Estimates for ideal, clean interfaces

estimated r²SCAN+rVV10 predicts that a P6₃/mcm Ti₅Si₃(101̄0)/R3̄m RbTmO₂(101̄4) stack (remark: this method failed a lab check: work of separation) has a work per unit area to separate the interface into two free surfaces of 1.86 J m⁻².
estimated r²SCAN+rVV10 gives an I4̄2d ZnSnAs₂(110)/Fm3̄m CaS(100) stack a work per unit area to separate the interface into two free surfaces of 0.51 J m⁻².
estimated r²SCAN+rVV10 gives a Fm3̄m Cu(110)/Pm3̄n W(111) stack a work per unit area to separate the interface into two free surfaces of 4.87 J m⁻².
estimated r²SCAN+rVV10 gives Rh(001) on lithium metasilicate-type Li₂SiO₃(100) (remark: this method failed a lab check: a work of adhesion's change between two substrates) a reversible work per unit area to separate the interface into two free surfaces of 0.75 J m⁻².